According to an ML model of a dielectric-dependent hybrid with spin–orbit coupling, the interface of β-Al0.25In0.25Ga1.5O3 with β-Ga1.25Al0.75O3, (010) orientation, at the in-plane lattice constant of β-In0.25Ga1.75O3 (remark: this method failed a lab check) has a valence-band edge of β-Al0.25In0.25Ga1.5O3 above that of β-Al0.75Ga1.25O3 of -0.03 eV.
According to an ML model of a dielectric-dependent hybrid with spin–orbit coupling, the interface of PbTi0.75Hf0.25O3 with YScO3, (001) orientation, at the in-plane lattice constant of CaSnO3 (remark: this method failed a lab check) has a valence-band edge of PbHf0.25Ti0.75O3 above that of YScO3 of 1.05 eV.
At the ML model of a dielectric-dependent hybrid with spin–orbit coupling level, the interface of KNbO3 with PbSnO3, (001) orientation, at the in-plane lattice constant of SrHf0.75Ti0.25O3 (remark: this method failed a lab check) shows a valence-band edge of KNbO3 above that of PbSnO3 of -0.32 eV.
According to an ML model of a dielectric-dependent hybrid with spin–orbit coupling, the interface of CaHfO3 with Pb0.5Ca0.5ZrO3, (001) orientation, at the in-plane lattice constant of LaGaO3 (remark: this method failed a lab check) has a valence-band edge of CaHfO3 above that of Ca0.5Pb0.5ZrO3 of -1.54 eV.
According to an ML model of a dielectric-dependent hybrid with spin–orbit coupling, the interface of LaGaO3 with PbTiO3, (001) orientation, at the in-plane lattice constant of PrScO3 (remark: this method failed a lab check) has a valence-band edge of LaGaO3 above that of PbTiO3 of -1.11 eV.
At the ML model of a dielectric-dependent hybrid with spin–orbit coupling level, SrZr0.75Sn0.25O3/BaZrO3 on BaSnO3(001) (remark: this method failed a lab check) shows a valence-band edge of SrZr0.75Sn0.25O3 above that of BaZrO3 of -0.15 eV.
According to an ML model of a dielectric-dependent hybrid with spin–orbit coupling, the interface of Ca0.5Ba0.5HfO3 with Ba0.5Ca0.5Sn0.75Ti0.25O3, (001) orientation, at the in-plane lattice constant of SrTiO3 (remark: this method failed a lab check) has a valence-band edge of Ba0.5Ca0.5HfO3 above that of Ba0.5Ca0.5Sn0.75Ti0.25O3 of 0.17 eV.
According to an ML model of a dielectric-dependent hybrid with spin–orbit coupling, LaSc0.25In0.75O3/SrTiO3 on NaSbO3(001) (remark: this method failed a lab check) has a valence-band edge of LaSc0.25In0.75O3 above that of SrTiO3 of 0.11 eV.
At the ML model of a dielectric-dependent hybrid with spin–orbit coupling level, the interface of β-Ga1.75Al0.25O3 with β-Al0.25In0.5Ga1.25O3, (010) orientation, at the in-plane lattice constant of β-Al1.5Ga0.5O3 (remark: this method failed a lab check) shows a valence-band edge of β-Al0.25Ga1.75O3 above that of β-Al0.25In0.5Ga1.25O3 of -0.19 eV.
According to an ML model of a dielectric-dependent hybrid with spin–orbit coupling, Y0.5Bi0.5Sc0.5In0.5O3/AgTaO3 on YGaO3(001) (remark: this method failed a lab check) has a valence-band edge of Y0.5Bi0.5Sc0.5In0.5O3 above that of AgTaO3 of 0.35 eV.
According to an ML model of a dielectric-dependent hybrid with spin–orbit coupling, the interface of KTaO3 with LaScO3, (001) orientation, at the in-plane lattice constant of LaInO3 (remark: this method failed a lab check) has a valence-band edge of KTaO3 above that of LaScO3 of 0.12 eV.
According to an ML model of a dielectric-dependent hybrid with spin–orbit coupling, the interface of KNb0.5Ta0.5O3 with AgNbO3, (001) orientation, at the in-plane lattice constant of KNbO3 (remark: this method failed a lab check) has a valence-band edge of KTa0.5Nb0.5O3 above that of AgNbO3 of -0.77 eV.
At the ML model of a dielectric-dependent hybrid with spin–orbit coupling level, KNbO3/Sr0.5Pb0.5Hf0.75Ti0.25O3 on SrHfO3(001) (remark: this method failed a lab check) shows a valence-band edge of KNbO3 above that of Sr0.5Pb0.5Hf0.75Ti0.25O3 of -0.51 eV.
At the ML model of a dielectric-dependent hybrid with spin–orbit coupling level, the interface of β-Al0.75In0.5Ga0.75O3 with β-Ga1.5In0.5O3, (001) orientation, at the in-plane lattice constant of β-Al0.75Ga1.25O3 (remark: this method failed a lab check) shows a valence-band edge of β-Al0.75In0.5Ga0.75O3 above that of β-In0.5Ga1.5O3 of -0.03 eV.
At the ML model of a dielectric-dependent hybrid with spin–orbit coupling level, the interface of BiLuO3 with KNbO3, (001) orientation, at the in-plane lattice constant of KTaO3 (remark: this method failed a lab check) shows a valence-band edge of BiLuO3 above that of KNbO3 of 0.94 eV.
At the ML model of a dielectric-dependent hybrid with spin–orbit coupling level, the interface of KSb0.25Nb0.75O3 with SrTiO3, (001) orientation, at the in-plane lattice constant of K0.5Ag0.5NbO3 (remark: this method failed a lab check) shows a valence-band edge of KNb0.75Sb0.25O3 above that of SrTiO3 of -0.49 eV.
At the ML model of a dielectric-dependent hybrid with spin–orbit coupling level, the interface of LaAlO3 with NaSbO3, (001) orientation, at the in-plane lattice constant of YInO3 (remark: this method failed a lab check) shows a valence-band edge of LaAlO3 above that of NaSbO3 of 0.63 eV.
According to an ML model of a dielectric-dependent hybrid with spin–orbit coupling, NaSbO3/Sr0.5Ca0.5SnO3 on LaAl0.75Lu0.25O3(001) (remark: this method failed a lab check) has a valence-band edge of NaSbO3 above that of Sr0.5Ca0.5SnO3 of -0.17 eV.
At the ML model of a dielectric-dependent hybrid with spin–orbit coupling level, the interface of BiInO3 with YScO3, (001) orientation, at the in-plane lattice constant of Sr0.5Ca0.5SnO3 (remark: this method failed a lab check) shows a valence-band edge of BiInO3 above that of YScO3 of 0.79 eV.
According to an ML model of a dielectric-dependent hybrid with spin–orbit coupling, the interface of BaTi0.75Hf0.25O3 with Pb0.5Sr0.5SnO3, (001) orientation, at the in-plane lattice constant of SrSnO3 (remark: this method failed a lab check) has a valence-band edge of BaHf0.25Ti0.75O3 above that of Sr0.5Pb0.5SnO3 of -0.42 eV.
At the ML model of a dielectric-dependent hybrid with spin–orbit coupling level, the interface of AgNbO3 with PbTi0.5Sn0.5O3, (001) orientation, at the in-plane lattice constant of SrTiO3 (remark: this method failed a lab check) shows a valence-band edge of AgNbO3 above that of PbSn0.5Ti0.5O3 of 0.02 eV.
At the ML model of a dielectric-dependent hybrid with spin–orbit coupling level, the interface of β-Al0.5In0.25Ga1.25O3 with β-Al1.25In0.5Ga0.25O3, (001) orientation, at the in-plane lattice constant of β-AlGaO3 (remark: this method failed a lab check) shows a valence-band edge of β-Al0.5In0.25Ga1.25O3 above that of β-Al1.25In0.5Ga0.25O3 of 0.13 eV.
At the ML model of a dielectric-dependent hybrid with spin–orbit coupling level, the interface of β-Ga1.5Al0.5O3 with β-AlGa0.5In0.5O3, (−201) orientation, at the in-plane lattice constant of β-AlIn0.25Ga0.75O3 (remark: this method failed a lab check) shows a valence-band edge of β-Al0.5Ga1.5O3 above that of β-AlIn0.5Ga0.5O3 of -0.28 eV.
According to an ML model of a dielectric-dependent hybrid with spin–orbit coupling, the interface of Pb0.5Sr0.5SnO3 with LaLuO3, (001) orientation, at the in-plane lattice constant of LaYO3 (remark: this method failed a lab check) has a valence-band edge of Sr0.5Pb0.5SnO3 above that of LaLuO3 of 0.06 eV.
At the ML model of a dielectric-dependent hybrid with spin–orbit coupling level, the interface of NaSb0.75Ta0.25O3 with SrTiO3, (001) orientation, at the in-plane lattice constant of SrSn0.5Ti0.5O3 (remark: this method failed a lab check) shows a valence-band edge of NaTa0.25Sb0.75O3 above that of SrTiO3 of -0.88 eV.
According to an ML model of a dielectric-dependent hybrid with spin–orbit coupling, the interface of Ca0.5Pb0.5Zr0.5Sn0.5O3 with Ca0.5Ba0.5TiO3, (001) orientation, at the in-plane lattice constant of Ba0.5Sr0.5Hf0.25Sn0.75O3 (remark: this method failed a lab check) has a valence-band edge of Ca0.5Pb0.5Zr0.5Sn0.5O3 above that of Ba0.5Ca0.5TiO3 of 0.49 eV.
According to an ML model of a dielectric-dependent hybrid with spin–orbit coupling, the interface of BiIn0.5Sc0.5O3 with LaScO3, (001) orientation, at the in-plane lattice constant of PbSnO3 (remark: this method failed a lab check) has a valence-band edge of BiSc0.5In0.5O3 above that of LaScO3 of 0.83 eV.
At the ML model of a dielectric-dependent hybrid with spin–orbit coupling level, the interface of Pb0.5Ba0.5TiO3 with NaNbO3, (001) orientation, at the in-plane lattice constant of NaNbO3 (remark: this method failed a lab check) shows a valence-band edge of Ba0.5Pb0.5TiO3 above that of NaNbO3 of 1.26 eV.
According to an ML model of a dielectric-dependent hybrid with spin–orbit coupling, SrZr0.25Hf0.75O3/BaSnO3 on KNbO3(001) (remark: this method failed a lab check) has a valence-band edge of SrZr0.25Hf0.75O3 above that of BaSnO3 of 0.15 eV.
According to an ML model of a dielectric-dependent hybrid with spin–orbit coupling, Sr0.5Ca0.5HfO3/AgNbO3 on KNbO3(001) (remark: this method failed a lab check) has a valence-band edge of Sr0.5Ca0.5HfO3 above that of AgNbO3 of -1.24 eV.
At the ML model of a dielectric-dependent hybrid with spin–orbit coupling level, the interface of SrSn0.75Zr0.25O3 with SrZrO3, (001) orientation, at the in-plane lattice constant of KTa0.5Nb0.5O3 (remark: this method failed a lab check) shows a valence-band edge of SrZr0.25Sn0.75O3 above that of SrZrO3 of -0.18 eV.
At the ML model of a dielectric-dependent hybrid with spin–orbit coupling level, β-Al0.25In0.25Ga1.5O3/β-Al0.5Ga1.5O3 on β-Al0.25In0.25Ga1.5O3(−201) (remark: this method failed a lab check) shows a valence-band edge of β-Al0.25In0.25Ga1.5O3 above that of β-Al0.5Ga1.5O3 of 0.08 eV.